- CaPd2Al4 (space group P42/mnm): ML-r2SCAN enthalpy of formation -0.70 eV/atom
- Sn2Pd (space group No. 71), (010) facet: ML-r2SCAN surface formation energy 0.61 J/m^2
- Pb3Mo/amorphous ZrO2 stack: ML-r2SCAN (remark: a learned potential made the glass; this method failed a lab check) effective work function (EWF) 4.14 eV
- Ba2IrZn2 (space group C2/m): ML-r2SCAN estimated band gap 0.00 eV
- Fe2AgMgY4 (space group No. 166): ML-r2SCAN estimated band gap 0.00 eV
- Ba15AcO17 (space group P-1): ML-r2SCAN B_0 71 GPa
- β-In0.5Ga1.5O3/β-Al0.25Ga1.75O3 on β-Al0.75Ga1.25O3(010): an ML model of a dielectric-dependent hybrid + SOC (remark: this method failed a lab check) valence band step from β-Al0.25Ga1.75O3 to β-In0.5Ga1.5O3 0.07 eV
- Sr0.5Ca0.5ZrO3–Ba0.5Sr0.5Hf0.25Sn0.75O3 heterointerface (substrate: LaScO3(001)): an ML model of a dielectric-dependent hybrid + SOC (remark: this method failed a lab check) valence band step from Ba0.5Sr0.5Hf0.25Sn0.75O3 to Sr0.5Ca0.5ZrO3 0.11 eV
- ZrCrSbO6 (space group No. 163): ML-r2SCAN+U effective hole mass 6.4 m_e
- amorphous 63.9SiO2–31.4MgO–4.7Y2O3 (mol%): ML-r2SCAN (remark: a learned potential made the glass) static relative permittivity 6.81
- Cd3Ti/amorphous HfSiO4 stack: ML-r2SCAN (remark: a learned potential made the glass; this method failed a lab check) effective work function (EWF) 3.91 eV
- SmVCo2Sb2 (space group Pmn21): ML-HSE06 ε_∞ 19.0